Rb2BaZn3S5 — ML-estimated κ_L: 1.0 W/(m K)
CeLi2Sb2 — ML-estimated κ_L: 5.2 W/(m K)
MnSi0.8Ge0.2 — ML-estimated κ_L: 7.8 W/(m K)